Note that the room-temperature ML-estimated elastic stiffness constant C44 of Co3Ge is 41 GPa.

Note that the room-temperature ML-estimated elastic stiffness constant C44 of Co1 Ni1 Pt1 is 90 GPa.